Estimates for ideal, clean interfaces

According to surrogate r²SCAN+rVV10, P63/mmc GaS(0001) on P42/nmc HgI2(001) has a work of separation per unit area of 0.2 J/m^2. At the surrogate r²SCAN+rVV10 level, the MgO2H2(0001) [P-3m1]/BaAl2O4(0001) [P6322] interface shows a work of separation per unit area of 1.3 J/m^2. At the surrogate r²SCAN+rVV10 level, the LiPb(10-11) [R-3m]/Ag3Sn(001) [Pmmn] interface shows a work of separation per unit area of 1.2 J/m^2. At the surrogate r²SCAN+rVV10 level, the Cu(111) [Fm-3m]/Ag3Sn(100) [Pmmn] interface shows a work of separation per unit area of 2.3 J/m^2.